ML estimates for materials that may not exist (not calculations):

We ran ML-r2SCAN+rVV10 on the Hf-terminated HfB2 (0001)/TiAl (101) interface (remark: this method failed a lab check) and found that its interface separation energy is 4.11 J/m^2.